Machine-learning estimates, not calculations

formula	symmetry	system	functional	remark	result
o-HfO2	Pca21	Al_Hf-Mn_i complex	estimated HSE06	shallow levels aren't counted	thermodynamic +2/+1 level above the valence band 2.46 eV
α-quartz SiO2	-	Be_Si-V_O pair	surrogate HSE06	-	binding energy (positive if they attract) (Fermi level at mid-gap) 2.63 eV
monoclinic Ga2O3	-	scandium atom occupying a gallium site beside phosphorus in place of one oxygen atom	estimated HSE06	shallow levels aren't counted	ε(+1/-1) referenced to the valence band edge 2.69 eV
SiC	-	vacancy-mediated Sr_C (V_C partner) with charge -4, 4H	estimated r2SCAN	-	long-range migration barrier 4.46 eV